Estimates for ideal, clean interfaces

According to surrogate r²SCAN+rVV10, a W5Si3-type V5Si3(100)/tetragonal Nb4N5(001) junction has a work per unit area to separate the interface into two free surfaces of 3.49 J m⁻².
According to surrogate r²SCAN+rVV10, a cubic LaB6(111)/orthorhombic CoB(001) junction has a work per unit area to separate the interface into two free surfaces of 3.35 J m⁻².
At the surrogate r²SCAN+rVV10 level, Cmcm HfTe5(010) on P6/mmm LaZn5(10-10) shows a work per unit area to separate the interface into two free surfaces of 1.29 J m⁻².
At the surrogate r²SCAN+rVV10 level, P63/mmc Ru(10-10) on P-1 Nb2Se9(001) (remark: this method failed a lab check: work of separation) shows a work per unit area to separate the interface into two free surfaces of 2.89 J m⁻².